Estimated by a model fitted to DFT

Q: What does ML-hybrid DFT (HSE06) give for Mn migration by the vacancy mechanism in SiC in P63mc (4H, on Si's site, paired with a vacancy of Si, charge 0)?
A: The migration barrier is 4.96 eV.

Q: What does estimated hybrid DFT (HSE06) give for diffusion of interstitial Ti in cadmium telluride in F-43m, No. 216 (zinc-blende, charge state +4)?
A: The migration barrier is 1.38 eV.

Q: What does ML-predicted DFT (r2SCAN) give for diffusion of interstitial Zr in zinc selenide in F-43m, No. 216 (zinc-blende, charge state +1)?
A: The migration barrier is 1.41 eV.

Task: estimate the surrogate DFT (r2SCAN) result for K migration by the interstitial mechanism in ZrO2 in P42/nmc (tetragonal, charge +1).
Answer: migration barrier 1.49 eV

Task: estimate the ML-DFT (r2SCAN) result for diffusion of interstitial Cr in alumina in C2/m, No. 12 (θ-phase, charge state +2).
Answer: migration barrier 0.72 eV